ML-r2SCAN+rVV10 predicts that orthorhombic RbEuSiO4 (P212121) (at 300 K) has a lattice thermal conductivity κ_pure of isotopically pure material of 2.11 W/m-K. ML-r²SCAN gives orthorhombic CdPdAs4O12 (Aea2) (at 300 K) a lattice thermal conductivity κ_pure of isotopically pure material of 1.75 W/m-K. ML-r2SCAN+U predicts that cubic yttrium bismuth oxide Y3Bi5O12 (I213) (at 300 K) has a lattice thermal conductivity κ_pure of isotopically pure material of 1.16 W/m-K. ML-r²SCAN gives orthorhombic SrVO2(AsO4) (Pca21) (at 300 K) a lattice thermal conductivity κ_pure of isotopically pure material of 1.97 W/m-K. ML-r2SCAN+rVV10 gives C4H4CuO6 (P21212) (at 300 K) a lattice thermal conductivity κ_pure of isotopically pure material of 1.78 W/m-K. ML-r²SCAN gives AlInSnTe (P1) an average lattice thermal conductivity κL at 300 K without isotope scattering (Boltzmann transport equation, r2SCAN) of 6.2 W/m-K. ML-r²SCAN gives trigonal scandium gallium oxide Sc4Ga2O9 (P-3c1) an average lattice thermal conductivity κL at 300 K without isotope scattering (Boltzmann transport equation, r2SCAN) of 7.3 W/m-K. ML-r²SCAN predicts that orthorhombic Li3CrGeO5 (Pna21) (at 300 K) has a lattice thermal conductivity κ_pure of isotopically pure material of 13.7 W/m-K. ML-r²SCAN predicts that monoclinic GdICl2 (P21/m) (at 300 K) has a lattice thermal conductivity κ_pure of isotopically pure material of 1.17 W/m-K. ML-r²SCAN gives tetragonal K7GaTe16Mo8 (P-421m) (at 300 K) a lattice thermal conductivity κ_pure of isotopically pure material of 0.53 W/m-K. ML-r²SCAN predicts that orthorhombic LiGe3P3 (Pbam) (at 300 K) has a lattice thermal conductivity κ_pure of isotopically pure material of 4.7 W/m-K. ML-r²SCAN predicts that tetragonal barium holmium copper oxide BaHo2CuO5 (P4/mbm) (at 300 K) has a lattice thermal conductivity κ_pure of isotopically pure material of 4.4 W/m-K. ML-r²SCAN gives orthorhombic Cu3NbSe2S2 (Cmm2) (at 300 K) a lattice thermal conductivity κ_pure of isotopically pure material of 5.4 W/m-K. ML-r2SCAN+U predicts that CaFe2Si4O12 (C2) (at 300 K) has a lattice thermal conductivity κ_pure of isotopically pure material of 6.1 W/m-K. ML-r²SCAN predicts that Rb3K2ReO6 (C2/m) (at 300 K) has a lattice thermal conductivity κ_pure of isotopically pure material of 1.44 W/m-K. ML-r²SCAN gives monoclinic copper manganese gallium selenide CuMnGaSe3 (Cm) (at 300 K) a lattice thermal conductivity κ_pure of isotopically pure material of 5.8 W/m-K. ML-r²SCAN predicts that tetragonal Zn2Ga4Se5S3 (P-4) has an average lattice thermal conductivity κL at 300 K without isotope scattering (Boltzmann transport equation, r2SCAN) of 9.1 W/m-K. ML-r2SCAN+rVV10 predicts that YNbO4 (C2/c) (temperature: 300) has an average lattice thermal conductivity κL at 300 K without isotope scattering (Boltzmann transport equation, r2SCAN) of 5.3 W/m-K. ML-r²SCAN predicts that rhombohedral magnesium zinc oxide Mg6ZnO7 (R-3m) (temperature: 300) has an average lattice thermal conductivity κL at 300 K without isotope scattering (Boltzmann transport equation, r2SCAN) of 17.2 W/m-K. ML-r²SCAN gives tetragonal radium zinc phosphide RaZn2P2 (I4/mmm) (temperature: 300) an average lattice thermal conductivity κL at 300 K without isotope scattering (Boltzmann transport equation, r2SCAN) of 3.10 W/m-K. ML-r²SCAN predicts that monoclinic silver chromium hafnium sulfide AgCrHfS4 (Cm) (at 300 K) has a lattice thermal conductivity κ_pure of isotopically pure material of 1.37 W/m-K. ML-r²SCAN predicts that monoclinic Be2Sn2As3P (C2) (at 300 K) has a lattice thermal conductivity κ_pure of isotopically pure material of 26.2 W/m-K. ML-r²SCAN predicts that ZnSiTeO6 (P-31c) (at 300 K) has a lattice thermal conductivity κ_pure of isotopically pure material of 8.7 W/m-K. ML-r²SCAN predicts that rhombohedral AlSi2AsTe6 (R3) has an average lattice thermal conductivity κL at 300 K without isotope scattering (Boltzmann transport equation, r2SCAN) of 2.70 W/m-K.